Surrogate-model predictions

P6/mmm ThNi2 (0001) on top of Pbcn dimolybdenum carbide (010) by ML-r²SCAN+rVV10 -> work of separation 4.7 J/m²
R-3c titanium(III) oxide (0001) on top of Pa-3 palladium diarsenide (111) by ML-r²SCAN+rVV10 -> work of separation 2.2 J/m²
strontium (111) coating on α-silicon nitride-type silicon nitride (10−10) by ML-r²SCAN+rVV10 (remark: this method failed its lab check) -> work of separation 2.3 J/m²
Fm-3m copper (100) on top of P-3m1 CaCd2P2 (10-11) by ML-r²SCAN+rVV10 (remark: this method failed a lab check: work of separation) -> work of separation 1.5 J/m²
Fm-3m TbTe(100) on Pnma CuSbS2(001) by ML-r²SCAN+rVV10 (remark: this method failed a lab check: work of separation) -> work of separation 1.2 J/m²
Cmcm Fe3Al2Si4 (010) on top of P-3m1 barium magnesium niobate (11-20) by ML-r²SCAN+rVV10 (remark: this method failed a lab check: work of separation) -> work of separation 1.9 J/m²
Fm-3m palladium (111) on top of P63/mmc tantalum disulfide (0001) by ML-r²SCAN+rVV10 -> work of separation 1.8 J/m²
bismuth (0001) coating on 4H-type silicon carbide (10−10) by ML-r²SCAN+rVV10 (remark: this method failed its lab check) -> work of separation 1.2 J/m²
Cmcm LaRh(010) on P63/mmc Ti(0001) by ML-r²SCAN+rVV10 -> work of separation 2.8 J/m²
I4/mcm pentatungsten trisilicide (110) on top of Pmc21 ScAlN2 (010) [wurtzite (10-10)] by ML-r²SCAN+rVV10 (remark: this method failed a lab check: work of separation) -> work of separation 2.7 J/m²
C2/c gadolinium niobate (110) on top of Pmc21 ScAlN2 (100) [wurtzite (11-20)] by ML-r²SCAN+rVV10 -> work of separation 1.6 J/m²
P-6m2 tungsten carbide (10-10) on top of P63/mmc Pt2Si3 (10-10) by ML-r²SCAN+rVV10 -> work of separation 2.8 J/m²
I41md tantalum arsenide (001) on top of P4/mmm CoPt (101) by ML-r²SCAN+rVV10 -> work of separation 4.1 J/m²
C2/m tantalum diantimonide (10-1) on top of P63/mmc zirconium (10-10) by ML-r²SCAN+rVV10 -> work of separation 2.6 J/m²
Fm-3m cobalt (110) on top of Pm-3n Mo3Ga (111) by ML-r²SCAN+rVV10 -> work of separation 5 J/m²
Cmcm tantalum monoboride (111) on top of P42/mnm dititanium nitride (111) by ML-r²SCAN+rVV10 -> work of separation 4.5 J/m²
P-62m Pd2Si(10-10) on P21/m MoTe2(001) by ML-r²SCAN+rVV10 -> work of separation 1.4 J/m²
Fm-3m ThN(111) on R-3c Zr3O(10-11) by ML-r²SCAN+rVV10 -> work of separation 2.5 J/m²
R-3m strontium nitride iodide (11-20) on top of P63/mmc indium monoselenide (0001) by ML-r²SCAN+rVV10 -> work of separation 0.3 J/m²
Fm-3m Pb(111) on Pn-3m SiC2N4(111) by ML-r²SCAN+rVV10 (remark: this method failed a lab check: work of separation) -> work of separation 0.7 J/m²
P42/mnm MnF2(100) on I-42d CaGeN2(110) by ML-r²SCAN+rVV10 -> work of separation 1.1 J/m²
P6222 niobium disilicide (0001) on top of Pm-3m ZrRh3 (111) by ML-r²SCAN+rVV10 -> work of separation 5 J/m²
Fd-3m HfMo2(110) on Pm-3m MgAg(110) by ML-r²SCAN+rVV10 -> work of separation 2.9 J/m²
vanadium (110) coating on rhenium diboride (11−20) by ML-r²SCAN+rVV10 (remark: this method has passed no lab check, and failed one on pairs that react) -> work of separation 6.1 J/m²
aluminum (111) coating on rutile-type silica (100) by ML-r²SCAN+rVV10 (remark: this method failed a lab check: a work of adhesion's change between two substrates) -> work of separation 0.3 J/m²
lanthanum (001) coating on Sr-terminated strontium zirconate (101) by ML-r²SCAN+rVV10 (remark: this method failed a lab check: a work of adhesion's change between two substrates) -> work of separation 1 J/m²
P4/mmm platinum manganese (101) on top of C2/m Nb6C5 (021) by ML-r²SCAN+rVV10 -> work of separation 3.4 J/m²
Pm-3m TmAu (111) on top of Pm-3m MgPd (100) by ML-r²SCAN+rVV10 -> work of separation 2.8 J/m²
R-3m molybdenum diboride (01-12) on top of Fm-3m lanthanum antimonide (100) by ML-r²SCAN+rVV10 -> work of separation 1.9 J/m²
P63/mcm Hf5Si3(10-10) on Cmc21 Bi2SiO5(110) by ML-r²SCAN+rVV10 (remark: this method failed a lab check: work of separation) -> work of separation 3.4 J/m²
Fd-3m ZrW2 (111) on top of F-43m yttrium platinum antimonide (110) by ML-r²SCAN+rVV10 (remark: this method failed a lab check: work of separation) -> work of separation 3.1 J/m²
Pm-3m ScRh3 (100) on top of P6/mmm scandium diboride (11-20) by ML-r²SCAN+rVV10 -> work of separation 4.9 J/m²